Neural-network predictions for known or invented materials:

We ran ML-r2SCAN+rVV10 with HSE06 band edges on P-3m1 Ti2O(0001) on P4bm Ba2TiSi2O8(100) (remark: this method failed a lab check) and found that its electron barrier is 1.10 eV.

We ran ML-DFT (r2SCAN) on an isolated Si impurity in hexagonal ruthenium (space group #194) and found that its heat of solution from its element is -0.48 eV.

When a neutral Ti monovacancy (VTi) in tetragonal Ti₅Sn₃ (space group #140) (Ti-rich regime) is calculated with ML-DFT-PBEsol, the formation energy is 1.46 eV.

When a Bi dopant on a Pb site (BiPb) in monoclinic NaPbB₅O₉ (space group #14) is calculated with ML-DD-RSH-CAM (remark: further charges may be stable), the transition level above valence band (+1/0) is 5.14 eV.

When the β-Al₁.₂₅In₀.₂₅Ga₀.₅O₃–β-AlInₓGa₁₋ₓO₃ (x = 0.25) heterointerface grown on β-Al₀.₅Ga₁.₅O₃(010) is calculated with an ML model of a dielectric-dependent hybrid with spin–orbit coupling (remark: this method failed a lab check), the electron barrier from the first layer into the second is -0.14 eV.

When GaAs0.6875Sb0.3125/MgS0.1875Se0.75Te0.0625 on ZnSe0.25Te0.75(001) is calculated with ML-HSE06 with spin–orbit coupling (remark: this method failed a lab check), the hole barrier from the first layer into the second is 1.92 eV.

When CsKSrCaB2O6 (space group P63/mmc) is calculated with ML-DFT (r2SCAN), the hole mass is 2.15 m_e.

When monoclinic Sr₁₅V₄Ni₅Sb₆O₄₅ (space group #15) is calculated with ML-r2SCAN+U, the mean electron effective mass is 6.6 electron masses.

We ran ML-DFT (r2SCAN) on tetragonal YCu₄P₃ (space group #123) and found that its estimated band gap is 0.00 eV.

We ran ML-r2SCAN+rVV10 on fcc Ag (100)/orthorhombic SnS₂ (010) (remark: this method failed a lab check) and found that its work of separation is 0.64 J/m².

When monoclinic Cu₇Pt₃(100) (space group #12) is calculated with ML-DFT (r2SCAN), the work function is 4.77 eV.

When GaAs/Al0.9375Ga0.0625As0.5Sb0.5 on In0.0625Al0.9375P(001) is calculated with ML-HSE06 with spin–orbit coupling (remark: this method failed a lab check), the electron barrier from the first layer into the second is -0.37 eV.

When R-3m RbErO2(0001) on P21/c La2SiO5(10-1) is calculated with ML-r2SCAN+rVV10 with HSE06 band edges (remark: 4f levels left out), the valence offset (film less substrate) is 3.82 eV.

When bilayer MoCo2S4 is calculated with ML-r2SCAN+rVV10 (remark: this method failed a lab check), the work of separation is 0.365 J/m².

We ran ML-DFT (r2SCAN) on triclinic Li₇V₅S₁₂ (space group #2) and found that its shear modulus is 38.4 GPa.

When PtW on a-Al₂O₃, interfacial oxygen 2 nm⁻² is calculated with ML-DFT (r2SCAN) (remark: a learned potential made the glass), the unrelaxed work of separation is 2.14 J/m².